* Zn₅Li₇Na₃Si₂Se₆S₈ [P3m1], point defect V_Na: ML-HSE06 (remark: further charges may be stable) (-1/0) defect level above the top of the valence band 0.3 eV
* Mg2Sn2As3P [C2], Sb on Sn's site, in the growth that favours it most: ML-r²SCAN+rVV10 with HSE06 band edges (remark: further charges may be stable) formation energy for EF in the middle of the band gap 0.9 eV
* non-crystalline 78SiO₂–12TiO₂–10MgO (mol%): ML-r2SCAN (remark: a learned potential made the glass) form. energy -2.9 eV atom⁻¹
* InZn₂LiSe₄ [I4̄2m], point defect Zn_In: ML-r²SCAN with HSE06 band edges (remark: further charges may be stable) (-1/0) defect level above the top of the valence band 0.4 eV